1. Ti₃SiO₄ in #221: ML-r²SCAN ⟨ε2^inter⟩ (800–2500 nm) 26.8
2. CsInF4 in P4/mmm: ML-r²SCAN atomic volume 19.1 Å³/atom
3. Bi₂Ta₃CaF₄ in #2: ML-r²SCAN imaginary part of the relative permittivity at 633 nm 9.1
4. La₂CaO₄ in #11: ML-r²SCAN+U shifted to the HSE06 gap optical absorption edge at 1 μm⁻¹ (direct transitions only) 4.96 eV
5. amorphous Sb₀.₅₈Ge₀.₂₁Se₀.₂₁: ML-r²SCAN+rVV10 (remark: a learned potential made the glass) average atomic coordination 3.1
6. Au₃Tb₂C₆ in #65: ML-r²SCAN crystallographic density Dx 10.3 g cm⁻³
7. Cd(C2H6OS)2(SCB)2 in P-1: ML-r²SCAN + SOC energy separation of the spin-split conduction bands 0.0 meV
8. CrTi2V in P4/mmm: ML-r²SCAN ε″ (interband, 1.5 eV) 17.8
9. Ni₂₀Ti₃P₆ in #225: ML-r²SCAN Pugh's ductility index (B/G) 2.88
10. amorphous Hf89Ba11 oxynitride with 41% N: ML-r²SCAN+rVV10 (remark: a learned potential made the glass) cation coordination number (mean) 6.01
11. Ag₂KSe₂ in #62: ML-r²SCAN lowest free-carrier plasma energy 0.73 eV
12. VH₂(111) (Fm3̄m)/RbDyS₂(0001) (R3̄m) junction: ML-r²SCAN+rVV10 interface dipole 2.58 eV
13. Fr2Se2 in P-62m: ML-r²SCAN+rVV10 44 component of the elastic stiffness tensor in Voigt notation 6.3 GPa
14. MnNbV₃ in #63: ML-r²SCAN electrical resistivity times electron mean free path (ρ·λ) for transport along the best axis 7.4 ×10⁻¹⁶ Ω m²
15. Pt₃B₂ in #63: ML-r²SCAN ε″ (interband, 3 eV) 15.2
16. P42/mnm MgF2(101) on P41212 SiO2(001): ML-r²SCAN+rVV10 with HSE06 band edges conduction-band edge of MgF₂ above that of SiO₂ 0.79 eV